Surrogate-model predictions for possibly hypothetical materials (not simulated directly).

Ca₃Fe₂Si₂ [Immm, No. 71] / ML-r²SCAN / Re(ε) at 633 nm: 2.1
Ba₈La₇ScPt₈ [C2/m, No. 12] / ML-r²SCAN+rVV10 / Re(ε) at 633 nm: -5.3
Mg₅InSb₄ [P2/m, No. 10] / ML-r²SCAN / Re(ε) at 633 nm: 16.5
Sr₃Pd₄Sn₇ [C2/m, No. 12] / ML-r²SCAN / Re(ε) at 633 nm: -9.4
NiCuZn₂ [I4/mmm, No. 139] / ML-r²SCAN / Re(ε) at 633 nm: -6.1
La₃Y₁₀Al₆Zn₃ [P4₂/mcm, No. 132] / ML-r²SCAN / Re(ε) at 633 nm: -2.7
LaRhAuSi₂ [I-4m2, No. 119] / ML-r²SCAN / Re(ε) at 633 nm: 0.1
Al₃InPd₁₂Au₃ [Cm, No. 8] / ML-r²SCAN / Re(ε) at 633 nm: -8.1